crystal & space group & system & method & unrelaxed formation energy [eV] \\
\hline
SrSb$_2$O$_6$ & P$\bar{3}$1m, No. 162 & neutral Sr vacancy defect, Sr-rich chemical potentials & ML-DFT-r2SCAN & 13.5 \\
Sc$_4$BiSb$_3$ & I4/mmm, No. 139 & neutral Sb vacancy defect, Sb-rich chemical potentials & ML-r²SCAN+rVV10 & 3.55 \\
CaCo$_7$O$_{12}$ & Im$\bar{3}$, No. 204 & neutral O vacancy defect, O-rich chemical potentials & ML-r²SCAN+U & 3.13 \\
YPdGa & Pnma, No. 62 & neutral Ga vacancy defect, Ga-rich chemical potentials & ML-DFT-r2SCAN & 2.21 \\
KNa2As & Pmmn & neutral As vacancy, As-rich & ML-DFT-r2SCAN & 3.22 \\
BaSr2ZnSi2O8 & P-3m1 & neutral O vacancy, O-rich & ML-DFT-r2SCAN & 6.1 \\
ZrTiAuIn & P4mm, No. 99 & neutral Zr vacancy defect, Zr-rich chemical potentials & ML-DFT-r2SCAN & 2.37 \\
NaCa14Ti7VO31 & Pm & neutral O vacancy, O-rich & ML-DFT-r2SCAN & 5.8 \\
NbS$_2$ & R3m, No. 160 & neutral Nb vacancy defect, Nb-rich chemical potentials & ML-r²SCAN+rVV10 & 7.0 \\
BaMgOS & Cmcm, No. 63 & neutral O vacancy defect, O-rich chemical potentials & ML-DFT-r2SCAN & 6.4 \\
Ni$_3$Ge$_4$Rh$_9$ & P4$_2$/mnm, No. 136 & neutral Ge vacancy defect, Ge-rich chemical potentials & ML-DFT-r2SCAN & 3.02 \\
UScSi & I4/mmm & neutral Si vacancy, Si-rich & ML-DFT-r2SCAN & 3.31 \\
ErO3B & Pm-3m & neutral O vacancy, O-rich & ML-DFT-r2SCAN & 7.0 \\
SrGa$_2$Si$_2$ & P$\bar{3}$m1, No. 164 & neutral Sr vacancy defect, Sr-rich chemical potentials & ML-DFT-r2SCAN & 3.14 \\
CoNi$_2$Zn & I4/mmm, No. 139 & neutral Zn vacancy defect, Zn-rich chemical potentials & ML-DFT-r2SCAN & 2.21 \\
TiAs$_2$O$_7$ & Pa$\bar{3}$, No. 205 & neutral As vacancy defect, As-rich chemical potentials & ML-DFT-r2SCAN & 13.7 \\
orthorhombic La$_2$TiO$_5$ & - & neutral La vacancy defect, La-rich chemical potentials & ML-DFT-r2SCAN & 15.5 \\
YAlHf$_2$ & Immm, No. 71 & neutral Y vacancy defect, Y-rich chemical potentials & ML-DFT-r2SCAN & 2.68 \\
Co$_3$Nb$_5$ & P4/mmm, No. 123 & neutral Nb vacancy defect, Nb-rich chemical potentials & ML-DFT-r2SCAN & 2.87 \\
ZnInAsSe & Pmn21 & neutral In vacancy, In-rich & ML-DFT-r2SCAN & 4.25 \\
Ag$_2$CuVTe$_4$ & P$\bar{4}$2m, No. 111 & neutral vanadium vacancy defect, V-rich chemical potentials & ML-r²SCAN+rVV10 & 3.18 \\
RuTiO$_4$ & Cmmm, No. 65 & neutral Ti vacancy defect, Ti-rich chemical potentials & ML-DFT-r2SCAN & 13.4 \\
Ru2Sn3 & I4/mmm & neutral Ru vacancy, Ru-rich & ML-DFT-r2SCAN & 0.93 \\
Ti$_4$AuRh$_7$ & P$\bar{3}$1m, No. 162 & neutral Ti vacancy defect, Ti-rich chemical potentials & ML-DFT-r2SCAN & 3.87 \\